Machine-learning estimates for possibly hypothetical materials (not first-principles results).

With ML-r2SCAN+rVV10, we obtain for amorphous In16.7Nb11B7.8O64.4 (remark: a learned potential made the glass) a density of 5.32 g/cm³. With ML-r2SCAN+rVV10, we obtain for amorphous Zr11.4Ta10.7Y5.5Si4.9O67.5 (remark: a learned potential made the glass) a density of 5.93 g/cm³.